Neural-network predictions for possibly hypothetical materials.

[an ML model of the study of adsorption in HSE06 (starting from r2SCAN's structures)] (111) scandium aluminate surface (#221): hybrid-DFT (HSE06) adsorption energy for *F = 0.64 eV
[ML-DFT (r2SCAN)] HfSi/AlGaN2(000-1) contact: interface energy = 0.50 J/m^2
[ML-DFT-PBEsol] LaNiAg2 (Cmmm): predicted band gap = 0.00 eV
[ML-r2SCAN+rVV10 with HSE06 band edges] Pm-3m SrTiO3(100) on Fm-3m NaCl(100): valence band lineup (film measured from the substrate) = 0.35 eV
[ML-r2SCAN+rVV10 with HSE06 band edges] tetragonal CuAl2(101) on top of tetragonal CdZnTe2(100) [zincblende (110)] (remark: this method failed a lab check): electron injection barrier = 0.59 eV
[ML-DFT (r2SCAN)] AgZrTeO6 (#15), neutral Zr-site vacancy (VZr), zirconium-rich environment: ΔEf = 13.25 eV
[ML-DFT (r2SCAN)] Zr4CeNi (#65): incompressibility = 85 GPa
[ML-r2SCAN+rVV10 with HSE06 band edges] Os(0001) on AlF3(01−12) (rhombohedral trifluoride structure): electron injection barrier = 2.42 eV
[ML-r2SCAN+rVV10] amorphous La37Zr34Ir21Ni8 oxide (remark: a learned potential made the glass): mass density (ρ) = 6.47 g/cm^3
[ML-DFT (r2SCAN)] Cu[B(OAg)4]Cl (#2): effective mass of electrons = 1.73 mₑ
[ML-DFT (r2SCAN)] Lu4TiSi3O14 (#227), temperature: 300 K: lattice contribution to thermal conductivity in the isotopically pure limit = 3.3 W/m·K
[ML-DFT (r2SCAN)] La5Zr2Al3Ag6Rh4 (#148): E_f = -0.53 eV atom⁻¹
[ML-r2SCAN+rVV10 with HSE06 band edges] rock-salt LiF(100)/rhombohedral CaSnF6(01-12) heterojunction: valence band lineup (film measured from the substrate) = 1.41 eV
[ML-r2SCAN with hybrid band edges] YO1.09N0.27/GaSb (remark: a learned potential made the glass; this method failed a lab check): conduction-edge offset (insulator relative to the semiconductor) = 1.60 eV
[ML-DFT (r2SCAN)] (001) TiBN2 surface (#38): surface energy σ = 1.16 J/m^2
[ML-DFT (r2SCAN)] BaCoIrGe2 (#119): rigidity modulus = 45.9 GPa